formula & space group & method & μ$_{0M}$ [T] \\
\hline
CCo$_{2}$I$_{6}$ & P$\bar{6}$2m & ML-r2SCAN & 0.001 \\